crystal  space group  theory  ε_ionic
Cu2InBTe4  I-4, no. 82  ML-r²SCAN  1.8
NiIn3O6  P21/c, no. 14  ML-r2SCAN and HSE06  11